Estimates, from a fitted model

Columns: ML-estimated volume per atom [Å³]; ML-estimated total thermal conductivity [W/(m K)]; ML-estimated Debye characteristic temperature [K]; ML-estimated bulk modulus [GPa]
C5H4HgN3Se2: 14.32 1.65 171 10.4
SiRu₅B₂: 11.53 14.1 439 294
NaLi₃MnC₆N₆: 15.13 2.42 306 27.7
NaCu₃P₃O₈F₆: 12.08 2.31 388 47.5
SrGa2Au2: 21.2 27.0 183 76
Eu₃Au₀.₉₅La₀.₀₅O₆: 14.39 2.67 315 136
Co₀.₂Ni₀.₈H₈Cl₂O₄: 10.30 2.23 361 27.1
Cs₂MnCl₄: 32.2 0.83 171 18.0
KB₆P₄Br₆O₈: 21.0 3.01 205 13.0
Cs₃SmBr₆: 43.3 0.479 114 12.6
La2ScP0.12V0.88O6: 12.73 3.10 453 157
CsSb₃Se₅: 30.9 0.60 152 21.5
LiVNiS₄: 17.11 1.68 315 51
Dy3Co2Ge3 [Cmcm]: 19.01 3.58 324 103
Cr₂H₁₄Si₆S₂N₄O₇: 12.00 2.14 368 24.5
LiAlP₂O₇: 10.44 3.83 687 106
ZnC₅N₃H₉I₂: 13.93 1.76 201 11.0
KIr₂BH₂O₇: 11.39 2.51 315 66
Li4Ca2Mg(GeN3)2 [C2/m]: 11.44 4.35 602 98
LaBi₂BrO₄: 18.18 1.47 265 69
Cu₆Si₆Br₂₄H₁₂: 23.7 0.87 148 12.5
Ba3CoNb2S9: 23.4 0.68 271 55
TmZn₂O₂: 13.61 5.1 350 116
Na₂Sr₂AlP₃O₁₂: 12.16 1.57 502 78